formula, space group, system, method, remark, result
monoclinic CaNd8Tm4Cu2O21, "C2/m, no. 12", -, ML-r2SCAN+rVV10, -, incompressibility 147 GPa
trigonal LiScSeS, "P3m1, no. 156", -, ML-r2SCAN+rVV10, -, electron effective mass 0.9 mₑ
tetragonal Ag2GaInS4, "I-4, no. 82", vacancy on the S sublattice, ML-r2SCAN with HSE06 band edges, further charges may be stable, ε(0/-1) − Ev 1.8 eV
hexagonal Sc3Mo2Ge3(11-22) surface, "P6_3/mcm, no. 193", -, ML-GGA-PBEsol, -, surface energy σ 1.9 J/m^2
cubic KNiF3(100) on an orthorhombic Bi2MoO6(100) substrate, -, -, ML-r2SCAN+rVV10 with HSE06 band edges, -, valence band discontinuity ΔEv (positive if higher in KNiF3) -0.7 eV
monoclinic Mg4SnTe4S, "C2/m, no. 12", -, ML-DD-r2SCANH with spin-orbit coupling, -, estimated E_gap 1.4 eV
trigonal V3Fe2Ni2Cl16, "P3m1, no. 156", -, ML-r2SCAN+U+rVV10, -, estimated E_gap 0.9 eV
monoclinic Ge2TeSe, "Pm, no. 6", -, ML-r²SCAN, -, incompressibility 29 GPa
orthorhombic ErBiS3, "Pnma, no. 62", -, ML-r2SCAN+rVV10, -, "κL (avg., isotopically pure, 300 K, r2SCAN-BTE) 1.9 W/m·K"
hexagonal YSc2Bi3Te5, "P6_3/mmc, no. 194", -, ML-r²SCAN, -, E_f -1.0 eV atom⁻¹
Lu3Si on amorphous HfO2, -, -, ML-r²SCAN, a learned potential made the glass, unrelaxed work of separation 3.9 J/m^2
monoclinic Mg2OsGe2, "C2/m, no. 12", "neutral vacancy on the Mg sublattice, Mg-rich", ML-r²SCAN, -, formation energy E_f 1.6 eV
tetragonal Sr2EuMg2NbO8, "I4/mcm, no. 140", -, ML-r²SCAN, -, E_f -3.1 eV atom⁻¹
monoclinic SrFe3O8, "C2/m, no. 12", -, ML-HSE, -, high-frequency dielectric constant ε∞ 5.5
orthorhombic ScAlO3 (scandium aluminate), "Pnma, no. 62", "substitutional Ho impurity at the Sc site, in the growth that favours it most", ML-r2SCAN with HSE06 band edges, further charges may be stable, defect formation enthalpy with the Fermi energy at midgap 0.6 eV
rhombohedral Ta9Al3As3Ru11(01-12) surface, "R-3m, no. 166", -, ML-r²SCAN, -, vacuum work function 4.3 eV